Crystal & Space group & Functional & Result \\
\hline
V$_6$RuGaCo$_5$O$_{23}$ & P2$_1$ & ML-r2SCAN+U+rVV10 & Young's modulus of elasticity 129 GPa \\
Cs$_2$TeO$_4$ & Pbcn & ML-r2SCAN with spin–orbit coupling & spin-orbit-induced spin splitting in the valence band 0.00 meV \\